crystal, space group, case, theory, remark, result
"AlAs0.625P0.375–In0.5625Al0.4375As heterointerface, strained to Ge (110)", -, -, ML-HSE06 + spin-orbit coupling, this method failed a lab check, electron barrier from the first layer into the second -0.06 eV
C5H6AgNO3, "P2_1/c, monoclinic", -, ML-r2SCAN+rVV10, -, mean electron effective mass 3.9 electron masses
"β-Al0.75Ga1.25O3–β-Al0.75In0.5Ga0.75O3 heterointerface, strained to β-Ga2O3 (001)", -, -, an ML model of a dielectric-dependent hybrid + spin-orbit coupling, this method failed a lab check, hole barrier from the first layer into the second -0.18 eV
Cu2S5Sc2, "Pna2_1, orthorhombic", "Cu and Sc on each other's sites, charge: 0", ML-DFT (r2SCAN), -, energy to exchange two nearby atoms 0.96 eV
Ca2Si (dicalcium silicide), "Pnma, orthorhombic", "(100)-oriented surface, from the bulk band edges", ML-DFT (r2SCAN), -, ionization potential 2.35 eV
"film of crystalline SiHfN2 on alumina, with 7 interfacial O atoms per nm²", -, -, ML-DFT (r2SCAN), a learned potential made the glass, unrelaxed work of separation 3.80 J/m²
NdPO4 (neodymium phosphate), "I4_1/a, tetragonal", -, ML-hybrid DFT (HSE06), -, electronic permittivity 3.25
Cu2Rb2SSiTe3, "P2_1/c, monoclinic", -, ML-r2SCAN and r2SCAN+rVV10, -, electronic permittivity 5.75
(11-21)-oriented Cu4Ge4Zr3 surface, "P3m1, trigonal", -, ML-DFT (r2SCAN), -, surface energy 1.45 J/m²
"silica(101) (I-42d) with a TaRu(110) (P4/mmm) overlayer, coincidence cell 2", -, -, ML-r2SCAN+rVV10 with HSE06 band edges, this method failed a lab check, electron barrier 2.87 eV
Np5Te7, C2/m, (001) surface, ML-r2SCAN+rVV10, -, surface energy 0.62 J/m²
AgCrGe6P2S24Te3, "P-1, triclinic", -, ML-r2SCAN+rVV10, -, formation energy -0.28 eV per atom
CaCO3 (calcium carbonate), "P2_1/c, monoclinic", -, ML-DFT (r2SCAN), -, electronic permittivity 2.72
O12Po4Rb3, "Im-3m, cubic", -, ML-DFT (r2SCAN), -, estimated band gap 0.00 eV
Al6B3Co8ScY, "Cmmm, orthorhombic", -, ML-DFT (r2SCAN), -, estimated band gap 0.00 eV
"Zn0.25Cd0.75Se–ZnS0.125Se0.875 heterointerface, strained to InP (001)", -, -, ML-HSE06 + spin-orbit coupling, this method failed a lab check, hole barrier from the first layer into the second -0.08 eV
NbGa3/indium phosphide (110) stack, -, -, ML-DFT (r2SCAN), -, interface energy 1.08 J/m²
P63/mmc Zr(10-11) on F-43m AlP(110), -, -, ML-r2SCAN+rVV10, this method failed a lab check, work of separation 2.74 J/m²
CNTi4, "Imma, orthorhombic", -, ML-DFT-PBEsol, -, estimated band gap 0.00 eV
CuZn(110) on titanium dioxide (001) (anatase structure), -, -, ML-r2SCAN+rVV10, this method failed a lab check, work of separation 0.90 J/m²
Cu2SiS3(010) (Cc) with a gold(111) (Fm-3m) overlayer, -, -, ML-r2SCAN+rVV10 with HSE06 band edges, this method failed a lab check, electron barrier 1.64 eV
Sr3SbAsPb2S2O18, P312, "neutral O vacancy, O-rich", ML-DFT (r2SCAN), -, formation energy 2.22 eV
"non-crystalline lutetium-antimony-tellurium-sulfur (11 at.% Lu, 14 at.% Sb, 9 at.% Te and 66 at.% S)", -, -, ML-r2SCAN+rVV10, a learned potential made the glass, density 4.09 g/cm³
GaSb/Al0.5Ga0.5As0.0625P0.9375 on GaAs(001), -, -, ML-HSE06 + spin-orbit coupling, this method failed a lab check, hole barrier from the first layer into the second 1.67 eV
GaCu3S4O2, P-4m2, -, ML-r2SCAN+U, -, bulk modulus 88 GPa
Sn, I41/amd, dilute Zn solute, ML-DFT (r2SCAN), -, heat of solution from its element 0.35 eV
(100)-oriented BaF3Sb3Se6Sr2 surface, "P-1, triclinic", from the bulk band edges, ML-r2SCAN+rVV10, -, ionization potential 5.12 eV
non-crystalline Ti9.8Lu9.1Hf8.7Si7.3O65.2, -, -, ML-r2SCAN+rVV10, a learned potential made the glass, formation energy -3.47 eV/atom
bilayer InTeBr, -, -, ML-r2SCAN+rVV10, this method failed a lab check, work of separation 0.203 J/m²
rhodium(111) on tantalum nitride (110) (rock salt structure), -, -, ML-r2SCAN+rVV10, this method failed a lab check, work of separation 4.85 J/m²
ErMg3Ni8, R3m, (10-14) surface, ML-DFT-PBEsol, -, work function 4.00 eV
"Zn0.1875Cd0.8125Se–cadmium sulfide heterointerface, strained to MgS0.375Se0.625 (001)", -, -, ML-HSE06 + spin-orbit coupling, this method failed a lab check, hole barrier from the first layer into the second 0.66 eV